Machine-learning estimates, not calculations

formula, space group, system, method, result
wurtzite GaN, -, F_N-Nb_Ga complex, ML-estimated HSE06, binding energy of the pair in charge state 0 0.91 eV
hexagonal La2O3, P-3m1, nearest-neighbour configuration of Li substituting for La and the Ta-on-La substitution, ML-estimated HSE06, fixed-charge binding energy for Li_La(0) + Ta_La(+2) → Li_La–Ta_La(+2) 0.66 eV